* (110) ZnNi2FeN surface (P4/mmm): ML-RPBE RPBE adsorption energy of H -0.36 eV